# Machine-learning estimates for possibly hypothetical materials (not calculations)

ML-DFT-r2SCAN gives Ga$_{6}$Mg$_{3}$As$_{8}$ [P$\bar{4}$2m] an ion-clamped dielectric constant of 10.
ML-HSEsol predicts that InPrSrS$_{4}$ [Pnma] has an ion-clamped dielectric constant of 5.3.
ML-DFT-r2SCAN gives Mg$_{2}$CaF$_{6}$ [P4/mmm] a r2SCAN electronic dielectric constant of 2.0.
ML-DFT-HSE06 predicts that Yb$_{4}$OCl$_{6}$ [P6$_{3}$mc] has an ion-clamped dielectric constant of 3.6.
ML-DFT-r2SCAN gives Zn2Sn2SbP3 [P2221] a r2SCAN electronic dielectric constant of 13.
ML-DFT-HSE06 predicts that Li$_{5}$Sr$_{6}$Ba$_{9}$Sb$_{5}$O$_{30}$ [P$\bar{1}$] has an ion-clamped dielectric constant of 3.5.
ML-DFT-r2SCAN predicts that AlBe$_{2}$Ge$_{2}$N$_{5}$ [C222$_{1}$] has an ion-clamped dielectric constant of 4.8.
ML-HSE06, on the structure from r2SCAN+U gives BaAlIrO6 [P312] an ion-clamped dielectric constant of 5.5.
ML-DFT-r2SCAN predicts that Ba4CaF10 [C2/m] has an ion-clamped dielectric constant of 2.3.
ML-DFT-r2SCAN predicts that Sr$_{9}$Si$_{2}$Pt$_{6}$O$_{22}$ [R$\bar{3}$] has an ion-clamped dielectric constant of 5.0.
ML-r2SCAN and HSE06 gives Sn$_{3}$Ni$_{3}$Cs$_{5}$S$_{13}$ [Ibam] an ion-clamped dielectric constant of 4.5.
ML-DFT-r2SCAN predicts that Sr3Mg3TlIn2Si3SbAs2 [P31m] has a r2SCAN electronic dielectric constant of 13.
ML-DFT-r2SCAN predicts that Ba$_{2}$GeTiO$_{6}$ [P4mm] has an ion-clamped dielectric constant of 4.8.
ML-DFT-HSE06 predicts that Cd$_{2}$Mg$_{4}$K$_{5}$CsSb$_{4}$As$_{2}$ [P3] has an ion-clamped dielectric constant of 7.3.
ML-HSE06, on the structure from r2SCAN gives Sc2Si2O7 [P-1] a HSE06 electronic dielectric constant of 3.3.
ML-DFT-r2SCAN predicts that MoAlScO$_{6}$ [Pmm2] has a r2SCAN electronic dielectric constant of 5.2.
ML-r2SCAN+rVV10 and HSE06 predicts that Zn$_{3}$K$_{2}$Se$_{4}$ [P$\bar{4}$m2] has an ion-clamped dielectric constant of 5.0.
ML-r2SCAN and r2SCAN+rVV10 gives CdCN3H6I3 [Cc] an ion-clamped dielectric constant of 3.4.
ML-r2SCAN and HSE06 gives RbCuCO$_{3}$Br [Pmc2$_{1}$] an ion-clamped dielectric constant of 2.9.
ML-PBEsol+U gives Cr$_{3}$Si$_{11}$TeO$_{31}$ [P$\bar{1}$] an ion-clamped dielectric constant of 2.9.
ML-DFT-r2SCAN gives MgBa$_{2}$Se$_{3}$ [Pnma] a r2SCAN electronic dielectric constant of 5.0.
ML-DFT-r2SCAN gives BeZnPb$_{4}$Ge$_{4}$O$_{14}$ [P$\bar{4}$] an ion-clamped dielectric constant of 4.0.
ML-DFT-r2SCAN predicts that Ag$_{7}$Al$_{7}$S$_{15}$ [P$\bar{4}$2$_{1}$m] has an ion-clamped dielectric constant of 5.4.
ML-DFT-r2SCAN predicts that P$_{8}$Nb$_{7}$VO$_{32}$ [P2] has a r2SCAN electronic dielectric constant of 4.8.
ML-DFT-HSE06 predicts that BaAs [P2$_{1}$/c] has an ion-clamped dielectric constant of 9.
ML-r2SCAN and r2SCAN+rVV10 gives Y$_{4}$Te$_{3}$S$_{3}$ [Pm$\bar{3}$n] an ion-clamped dielectric constant of 8.
ML-DFT-r2SCAN gives LiPaNpO6 [P-31c] an ion-clamped dielectric constant of 4.9.
ML-DFT-r2SCAN gives Ag$_{3}$K$_{3}$Te$_{2}$F$_{14}$ [P222$_{1}$] a r2SCAN electronic dielectric constant of 2.4.
ML-DFT-HSE06 predicts that V$_{2}$U$_{3}$Li$_{2}$O$_{15}$ [I4$_{1}$/amd] has an ion-clamped dielectric constant of 3.4.
ML-r2SCAN and r2SCAN+rVV10 gives SrZnSnSe4 [Ama2] an ion-clamped dielectric constant of 6.1.
ML-DFT-r2SCAN predicts that SnIn$_{2}$S$_{4}$ [Cmmm] has a r2SCAN electronic dielectric constant of 9.
ML-r2SCAN+U and HSE06 predicts that MgCoO(PO4) [P-1] has an ion-clamped dielectric constant of 3.9.